Surrogate-model predictions

Crystal; Theory; Remark; Work of separation [J/m²]
tetragonal SrWO4(001)/cubic RbCl(100) junction; ML-predicted r²SCAN+rVV10; -; 0.31
C2/c BiO2(111) on Pnma YCuS2(100); ML-predicted r²SCAN+rVV10; -; 1.72
orthorhombic HfSi(210)/cubic Ar(100) junction; ML-predicted r²SCAN+rVV10; this method failed a lab check: work of separation; 0.17
monoclinic ZrTe3(001)/orthorhombic FeB(110) junction; ML-predicted r²SCAN+rVV10; -; 1.16
tetragonal NbAs(103)/CrB-type NiB(110) junction; ML-predicted r²SCAN+rVV10; -; 2.51
rhombohedral RbErO2(0001)/trigonal SnSe2(0001) junction; ML-predicted r²SCAN+rVV10; -; 0.44
L21 Co2MnAl(110)/cubic VN(100) junction; ML-predicted r²SCAN+rVV10; -; 2.97
tetragonal MoSi2(110)/hexagonal Cd(0001) junction; ML-predicted r²SCAN+rVV10; -; 1.59
half-Heusler HoNiSb(110)/tetragonal Cu2HgSiTe4(103) junction; ML-predicted r²SCAN+rVV10; -; 1.24
tetragonal BaNb4O6(001)/orthorhombic CaAg(001) junction; ML-predicted r²SCAN+rVV10; -; 1.59
hcp Tl(10-10)/tetragonal Hf3Si2(100) junction; ML-predicted r²SCAN+rVV10; -; 1.91
monoclinic Ni3Sn4(001)/hexagonal Be(10-11) junction; ML-predicted r²SCAN+rVV10; -; 2.34
1T'-MoTe2(001)/cubic Cs2GeF6(111) junction; ML-predicted r²SCAN+rVV10; this method failed a lab check: work of separation; 0.18
tetragonal CuMnAs(100)/tetragonal Sn(100) junction; ML-predicted r²SCAN+rVV10; -; 1.48
cubic YB12(111)/cubic InSb(110) junction; ML-predicted r²SCAN+rVV10; this method failed a lab check: work of separation; 1.57
rhombohedral PdCoO2(01-15)/orthorhombic GeS(100) junction; ML-predicted r²SCAN+rVV10; this method failed a lab check: work of separation; 1.74
cubic La(100)/tetragonal CoGa3(001) junction; ML-predicted r²SCAN+rVV10; -; 2.85
P-3m1 Sc2C(0001) on I4mm BaSrTi2O6(110) [perovskite (100)]; ML-predicted r²SCAN+rVV10; this method failed a lab check: work of separation; 2.83
hexagonal Zr5Al3C(0001)/hexagonal Hf5Ge3(0001) junction; ML-predicted r²SCAN+rVV10; -; 4.32
perovskite GdGaO3(100)/rhombohedral Ga2O3(01-12) junction; ML-predicted r²SCAN+rVV10; -; 1.66
A15 Nb3Te(111)/monoclinic TaTe2(20-1) junction; ML-predicted r²SCAN+rVV10; -; 2
tetragonal Hf2Si(001)/cubic HfRu(100) junction; ML-predicted r²SCAN+rVV10; -; 5.95
Pm-3m LaB6(111) on P63/mmc Al5C3N(0001); ML-predicted r²SCAN+rVV10; this method failed a lab check: work of separation; 0.95
tetragonal Sr4As2O(101)/trigonal CaMg2Sb2(10-11) junction; ML-predicted r²SCAN+rVV10; -; 1.18